Properties predicted by machine learning.

Task: estimate the ML-r²SCAN result for SiO$_2$/HfO$_2$ (amorphous, oxide dipole layer with La/Ti = 75/25) (remark: a learned potential made the glass; this method failed a lab check; the HfO2 is largely crystalline).
Answer: ΔV$_T$ -0.50 V

Task: estimate the ML-r2SCAN+rVV10 result for Zn(0001) on SnO2(110) (rutile structure) (remark: this method failed a lab check).
Answer: W$_{sep}$ 1.1 J/m^2

Q: What does ML-HSE06 give for the (001) surface of AgZn2TlSe4 in I-42m (from the bulk band edges)?
A: The ionization potential (IP) is 5.6 eV.

Q: What does ML-r2SCAN+rVV10 give for Ba$_3$Sr$_3$Bi$_6$S$_{13}$F$_{12}$ in C2/c?
A: The ΔH$_f$ is -2.2 eV atom⁻¹.

Q: What does ML-r²SCAN give for a (10$\bar{2}$) slab of MnSi in P2$_1$/c?
A: The work function is 4.5 eV.

Q: What does ML-r2SCAN+rVV10 with HSE06 band edges give for Sm$_{\mathrm{Cd}}$ in CdZnSe$_2$ in P$\bar{4}$m2 (in the growth regime where the defect forms most readily) (remark: further charges may be stable)?
A: The defect formation energy with E$_F$ halfway between the VBM and CBM is 0.9 eV.

Q: What does ML-r2SCAN+rVV10 give for a (0001) slab of BaSrGe in R$\bar{3}$m?
A: The work function is 2.0 eV.

Q: What does ML-r2SCAN+U give for the (01-12) surface of NiZr(BO3)2 in R-3?
A: The ionization potential (IP) is 7.9 eV.

Q: What does ML-r2SCAN+U and HSE06 give for HfTi$_2$O$_5$ in C2/c?
A: The high-frequency dielectric constant ε$_∞$ is 4.9.

Task: estimate the ML-r²SCAN result for La$_3$GdAs$_4$O$_{12}$ in C2/c.
Answer: effective mass (holes) 2.8 m_0

Q: What does ML-PBEsol give for LaMn$_5$Si$_2$Ge in Cmcm?
A: The bulk modulus B is 153 GPa.

Q: What does an ML model of a dielectric-dependent hybrid+SOC give for the Ca$_{0.5}$Pb$_{0.5}$Zr$_{0.25}$Ti$_{0.75}$O$_3$/Na$_{0.5}$K$_{0.5}$TaO$_3$ heterojunction grown on K$_{0.5}$Ag$_{0.5}$TaO$_3$(001) (remark: this method failed a lab check)?
A: The conduction band step from Ca$_{0.5}$Pb$_{0.5}$Zr$_{0.25}$Ti$_{0.75}$O$_3$ to K$_{0.5}$Na$_{0.5}$TaO$_3$ is 0.1 eV.

Q: What does ML-r2SCAN+rVV10 with HSE06 band edges give for ML MoSe$_2$ supported on Ti(0001) (remark: this method failed a lab check)?
A: The n-type Schottky barrier is 0.8 eV.

Q: What does ML-r²SCAN give for CuTe in contact with ZnS(110)?
A: The γ$_{int}$ is 0.7 J/m^2.

Q: What does ML-r2SCAN+rVV10 give for BaZnTeSe in R3m (remark: without LO-TO splitting)?
A: The maximum zone-center phonon frequency (no LO-TO splitting) is 205 1/cm.

Task: estimate the ML-r²SCAN result for TaNi$_2$Ga in contact with GaN(10$\bar{1}$0).
Answer: γ$_{int}$ 1.4 J/m^2